amorphous Se90Al10 oxide / an ML model of a learned potential / density: 3.61 g/cc
amorphous Ga69Si31 alloy (at.%) / an ML model of a learned potential / density: 4.37 g/cc
amorphous Ta50Y41Ti9 oxynitride with 17% N / an ML model of a learned potential / density: 6.09 g/cc
a-Ge46Te54 (at.%) / an ML model of a learned potential / density: 5.47 g/cc
amorphous Sc49Si27La24 oxynitride with 5% N / an ML model of a learned potential / density: 4.27 g/cc
a-Ge29Si9Te31Se31 (at.%) / an ML model of a learned potential / density: 4.53 g/cc
amorphous Sb44Mg26Ti23Ta7 oxide / an ML model of a learned potential / density: 4.59 g/cc
a-Ga7As46Sb47 (at.%) / an ML model of a learned potential / density: 5.51 g/cc
a-Si0.51Sr0.49O0.755N0.503 / an ML model of a learned potential / density: 3.74 g/cc
a-Si0.51Al0.49O1.504N0.167 / an ML model of a learned potential / density: 2.60 g/cc
a-As6Sb14Te19S61 (at.%) / an ML model of a learned potential / density: 3.82 g/cc
amorphous Al45Mg31Si24 oxide / an ML model of a learned potential / density: 2.72 g/cc